ML-HSEsol gives Cd2ZnAlSn2As5Se (P1) a static dielectric constant ε_0 of 12.7.
ML-r2SCAN+U+rVV10 and HSE06 predicts that ZnBeFe2Si2O8 (R3) has a static dielectric constant ε_0 of 7.0.
ML-DFT-r2SCAN gives LiH2AsS4 (Fdd2) a static dielectric constant ε_0 of 6.8.
ML-r2SCAN and r2SCAN+rVV10 gives RaSrTeS (R3m) a static dielectric constant ε_0 of 11.4.